Machine-learning estimates, not calculations

Formula; Method; Ideal work of separation (W_sep) [J m-2]
P-62m TaN(11-20) on Fm-3m PmPo(100); estimated r2SCAN+rVV10; 1.8